Estimates for ideal, clean interfaces

At the ML-r2SCAN+rVV10 level, the monoclinic CuAl(001)/orthorhombic PdSe₂(001) interface (remark: this method failed a lab check: work of separation) shows a work of separation of 1.28 J/m^2.
At the ML-r2SCAN+rVV10 level, the monoclinic TaSb₂(101̄)/cubic Cs₂SnCl₆(111) interface (remark: this method failed a lab check: work of separation) shows a work of separation of 0.2 J/m^2.
According to ML-r2SCAN+rVV10, the orthorhombic Ru₂Si(001)/orthorhombic TcP₃(100) interface (remark: this method failed a lab check: work of separation) has a work of separation of 2.92 J/m^2.
At the ML-r2SCAN+rVV10 level, the cubic CaSe(100)/tetragonal K₂MgH₄(001) interface shows a work of separation of 0.54 J/m^2.
At the ML-r2SCAN+rVV10 level, the tetragonal CoPt(001)/hexagonal Ru₂B₃(101̄1) interface shows a work of separation of 4.78 J/m^2.
At the ML-r2SCAN+rVV10 level, Cc Cu2SiS3(010) on Cmc21 Ge2ON2(110) shows a work of separation of 1.3 J/m^2.
At the ML-r2SCAN+rVV10 level, Pm-3m LaB6(111) on Fm-3m Co(111) shows a work of separation of 2.89 J/m^2.
At the ML-r2SCAN+rVV10 level, the hexagonal InN(0001)A/trigonal ZrS₂(0001) interface shows a work of separation of 1.34 J/m^2.
According to ML-r2SCAN+rVV10, the hexagonal SrPd₅(101̄0)/hexagonal ThNi₂(0001) interface has a work of separation of 4.07 J/m^2.
According to ML-r2SCAN+rVV10, the tetragonal Mo₅Si₃(110)/cubic Pt(110) interface has a work of separation of 5.1 J/m^2.
At the ML-r2SCAN+rVV10 level, the orthorhombic RbO(011)/monoclinic Lu₂Si₂O₇(110) interface shows a work of separation of 0.55 J/m^2.
At the ML-r2SCAN+rVV10 level, the tetragonal Mn₂Au(110)/tetragonal Ag₂BaGeS₄(110) interface (remark: this method failed a lab check: work of separation) shows a work of separation of 1.29 J/m^2.
At the ML-r2SCAN+rVV10 level, Fd-3m HfMo2(111) on Fm-3m Li2Te(110) (remark: this method failed a lab check: work of separation) shows a work of separation of 1.54 J/m^2.
At the ML-r2SCAN+rVV10 level, Cmcm ScSi(001) on I4/mcm Cr5B3(112) shows a work of separation of 3.34 J/m^2.
According to ML-r2SCAN+rVV10, Pm-3m TbHg(110) on P2/c InTaO4(110) (remark: this method failed a lab check: work of separation) has a work of separation of 2.72 J/m^2.
At the ML-r2SCAN+rVV10 level, Zr(0001) deposited on Y-terminated aluminium diboride-structured YB₂(112̄1) (remark: this method has passed no lab check, and failed one on pairs that react) shows a work of separation of 2.49 J/m^2.
According to ML-r2SCAN+rVV10, the tetragonal Mn₂Au(110)/tetragonal MoO₂(101) interface has a work of separation of 2.17 J/m^2.
According to ML-r2SCAN+rVV10, the hexagonal Ti₃Al(0001)/cubic MgPd(111) interface has a work of separation of 3.38 J/m^2.
According to ML-r2SCAN+rVV10, Pm-3m Ni3Si(111) on F-43m CuI(111)A (remark: this method failed a lab check: work of separation) has a work of separation of 1.07 J/m^2.
According to ML-r2SCAN+rVV10, Cd(0001) deposited on Si-terminated FeSi-structured CoSi(111) (remark: this method has passed no lab check, and failed one on pairs that react) has a work of separation of 1.85 J/m^2.
According to ML-r2SCAN+rVV10, the cubic GaP(110)/cubic PbTe(100) interface has a work of separation of 0.4 J/m^2.
According to ML-r2SCAN+rVV10, the cubic HoAs(100)/orthorhombic BaNb₂O₆(021) interface (remark: this method failed a lab check: work of separation) has a work of separation of 0.69 J/m^2.
According to ML-r2SCAN+rVV10, the cubic Cr(100)/orthorhombic ScGe(111) interface has a work of separation of 2.24 J/m^2.
According to ML-r2SCAN+rVV10, the cubic TbTe(100)/cubic KMgF₃(100) interface (remark: this method failed a lab check: work of separation) has a work of separation of 0.41 J/m^2.
According to ML-r2SCAN+rVV10, the tetragonal Mo₅Si₃(100)/monoclinic NbSb₂(101̄) interface has a work of separation of 2.53 J/m^2.
According to ML-r2SCAN+rVV10, the orthorhombic Fe₃Al₂Si₄(010)/cubic RuAl(100) interface has a work of separation of 6.4 J/m^2.
At the ML-r2SCAN+rVV10 level, the cubic SnTe(110)/orthorhombic Ag₂GeS₃(100) interface shows a work of separation of 0.37 J/m^2.
According to ML-r2SCAN+rVV10, the cubic Ni(100)/tetragonal In(001) interface has a work of separation of 2.81 J/m^2.
According to ML-r2SCAN+rVV10, the orthorhombic Hf₃AlN(010)/cubic ThO₂(110) interface (remark: this method failed a lab check: work of separation) has a work of separation of 1.68 J/m^2.
According to ML-r2SCAN+rVV10, K(110) deposited on rock salt-structured SrO(001) (remark: this method failed a lab check: a work of adhesion's change between two substrates) has a work of separation of 0.3 J/m^2.
At the ML-r2SCAN+rVV10 level, the cubic Mo(100)/tetragonal AgAuF₄(100) interface (remark: this method failed a lab check: work of separation) shows a work of separation of 4.28 J/m^2.
At the ML-r2SCAN+rVV10 level, P42/mnm MgF2(100) on F-43m BN(110) shows a work of separation of 0.74 J/m^2.